Rough figures, taken from calculations and perturbed at random

monoclinic HfO$_2$, Mg$_{Hf}$–La$_{Hf}$ by approximate DFT-HSE06 (remark: the host may rearrange around La_Hf–Mg_Hf(0)) -> binding energy (positive if they attract) (La_Hf(0) + Mg_Hf(0) → La_Hf–Mg_Hf(0)) 1.01 eV
HfZrO$_4$ (Pc), Ti$_{Hf}$–Al$_{Hf}$, chemically ordered alloy by approximate DFT-HSE06 (remark: Al_Hf–Ti_Hf can rearrange into a lower defect) -> binding energy (positive if they attract) (Al_Hf(-1) + Ti_Hf(-1) → Al_Hf–Ti_Hf(-2)) 0.24 eV
alpha-Al$_2$O$_3$ (R$\bar{3}$c), Zr$_{Al}$–C$_{O}$ by approximate DFT-HSE06 -> binding energy (positive if they attract) (C_O(+2) + Zr_Al(+1) → C_O–Zr_Al(+3)) -0.53 eV
4H-SiC (P63mc), As on Si's site next to a vacancy of C by approximate DFT-HSE06 -> binding energy (positive if they attract) (As_Si(+1) + v_C(+1) → As_Si–v_C(+2)) 0.61 eV